# Predictions of a model fitted to DFT for possibly hypothetical materials (not calculations)

- β-Ga₂O₃/β-Al₁.₂₅In₀.₅Ga₀.₂₅O₃ heterojunction on a (−201) β-Lu₂O₃ substrate: an ML model of a dielectric-dependent hybrid with spin–orbit coupling (remark: this method failed a lab check) valence band step from β-Al₁.₂₅In₀.₅Ga₀.₂₅O₃ to β-Ga₂O₃ 0.10 eV
- solid solution of iron in copper at a temperature of 600 K: ML-DFT-r2SCAN grain-boundary segregation free energy ΔG_seg -0.15 eV